Ca2ZnIr [Fm-3m] / ML-DFT-r2SCAN / reflectance (dip in reflectance) 45.9 %
orthorhombic Pt2ZnMg2Ca [Pmm2, No. 25] / ML-DFT-r2SCAN / reflectance (dip in reflectance) 46.2 %
cubic ZnNi4Y [F-43m, No. 216] / ML-DFT-r2SCAN / reflectance (dip in reflectance) 40.3 %
Y2AuSn [P4/mmm] / ML-DFT-r2SCAN / reflectance (dip in reflectance) 46.0 %
monoclinic Ga5Zn2Cu4 [P2/m, No. 10] / ML-DFT-r2SCAN / reflectance (dip in reflectance) 71.1 %
Ba4AuSi3 [Pmm2] / ML-DFT-r2SCAN / reflectance (dip in reflectance) 36.6 %
monoclinic Al3Au3Y [P21/m, No. 11] / ML-DFT-r2SCAN / reflectance (dip in reflectance) 50.4 %
cubic AuBaSi [P213, No. 198] / ML-DFT-r2SCAN / reflectance (dip in reflectance) 38.5 %
monoclinic Al3Te2Pt3Se3 [Cm, No. 8] / ML-r²SCAN+rVV10 / reflectance (dip in reflectance) 29.0 %
Gd15Sc4Bi6TeS12 [C2/m] / ML-r²SCAN+rVV10 / reflectance (dip in reflectance) 29.4 %
tetragonal BiCrMg2 [P4/mmm, No. 123] / ML-DFT-r2SCAN / reflectance (dip in reflectance) 50.8 %
tetragonal Cu3PdY2 [P4/mmm, No. 123] / ML-DFT-r2SCAN / reflectance (dip in reflectance) 41.5 %